NiCdPdO4 [Imma]
functional: ML-r2SCAN+U
hole effective mass mp*: 2.13 m0

SbB₃S₆ [I4₁/a]
functional: ML-r2SCAN+rVV10
hole effective mass mp*: 1.54 m0

SrUO₂(WO₃)₂ [P1̄]
functional: ML-r²SCAN
hole effective mass mp*: 4.0 m0

C18H14F2PdS2 [P-1]
functional: ML-r2SCAN+rVV10
hole effective mass mp*: 9.3 m0

SrRh₂O₄ [P2/c]
functional: ML-r²SCAN
hole effective mass mp*: 4.7 m0

BiGaF₆ [R3̄]
functional: ML-r²SCAN
hole effective mass mp*: 1.80 m0

Cs2AgPuI6 [P21/c]
functional: ML-r2SCAN+U
hole effective mass mp*: 3.9 m0

Pt₂GaSe₅F [Pmmn]
functional: ML-r2SCAN+rVV10
hole effective mass mp*: 0.83 m0

Rb₅TlI₆ [C2/m]
functional: ML-r2SCAN+rVV10
hole effective mass mp*: 5.5 m0

GeMnO₂F₂ [P2/c]
functional: ML-r2SCAN+U
hole effective mass mp*: 11.6 m0

MgZnNiH6 [P2]
functional: ML-r²SCAN
hole effective mass mp*: 0.65 m0

ReNO₂F₈ [Ama2]
functional: ML-r2SCAN+rVV10
hole effective mass mp*: 29.7 m0

Mg₃Se₂S [Immm]
functional: ML-r2SCAN+rVV10
hole effective mass mp*: 0.76 m0

C₁₆H₂₄Cl₂N₂O₄ [P1̄]
functional: ML-r2SCAN+rVV10
hole effective mass mp*: 8.1 m0

Ca2BiInO6 [P1]
functional: ML-r²SCAN
hole effective mass mp*: 4.9 m0

Cs4Cd7NiF20 [R3m]
functional: ML-r²SCAN
hole effective mass mp*: 7.5 m0